Estimates for ideal, clean interfaces

Task: estimate the estimated r²SCAN+rVV10 result for cubic VRh3 (100)/cubic barium oxide (100) (remark: this method failed a lab check: work of separation).
Answer: ideal work of separation 2.1 J/m²

Task: estimate the estimated r²SCAN+rVV10 result for cubic YIr2 (110)/tetragonal Nb5Te4 (100).
Answer: ideal work of separation 1.6 J/m²

Q: What does estimated r²SCAN+rVV10 give for orthorhombic Pd3S (001)/hexagonal titanium (10-11)?
A: The ideal work of separation is 4.4 J/m².

Task: estimate the estimated r²SCAN+rVV10 result for P4/nmm HfSiS(001) on Pnma SrSnO3(010) (remark: this method failed a lab check: work of separation).
Answer: ideal work of separation 0.9 J/m²

Task: estimate the estimated r²SCAN+rVV10 result for the lanthanum (001)/calcium stannate (001) (orthorhombic perovskite type) interface (remark: this method failed a lab check: a work of adhesion's change between two substrates).
Answer: ideal work of separation 3.2 J/m²

Task: estimate the estimated r²SCAN+rVV10 result for orthorhombic dicobalt silicide (001)/cubic Ta3Al2C (100).
Answer: ideal work of separation 4.2 J/m²

Task: estimate the estimated r²SCAN+rVV10 result for orthorhombic zinc silicon nitride (010)/cubic scandium nitride (100).
Answer: ideal work of separation 1.3 J/m²

Q: What does estimated r²SCAN+rVV10 give for cubic Nb3Au (100)/monoclinic tantalum diantimonide (20-1)?
A: The ideal work of separation is 2.7 J/m².

Task: estimate the estimated r²SCAN+rVV10 result for P63/mmc InGaO3(0001) on Pbcn MgNb2O6(100).
Answer: ideal work of separation 0.9 J/m²

Task: estimate the estimated r²SCAN+rVV10 result for P-31m Ta2N(11-2-1) on I4/mmm K2HgO2(110) (remark: this method failed a lab check: work of separation).
Answer: ideal work of separation 2.3 J/m²

Q: What does estimated r²SCAN+rVV10 give for rhombohedral calcium stannate (0001)/tetragonal Ga2AsP (100) [zincblende (110)]?
A: The ideal work of separation is 0.4 J/m².